| Formula | Symmetry | Theory | Remark | Result |
|---|---|---|---|---|
| orthorhombic Zr3AlN(001)/pyroxene-type BiGaO3(010) interface | - | ML-r2SCAN+rVV10 | this method failed a lab check | separation work 2.24 J/m2 |
| ZrGaF5 | P21/c | ML-DFT-HSE06 | - | predicted bandgap energy 4.48 eV |